Values estimated by a neural network for real and hypothetical materials (not calculations).

ML-DFT-PBEsol gives Nd2TbHfN4 in C2/c (remark: 4f levels left out) a predicted bandgap energy of 0.00 eV.
ML-DFT-r2SCAN gives tribasic magnesium phosphate-III a predicted bandgap energy of 5.86 eV.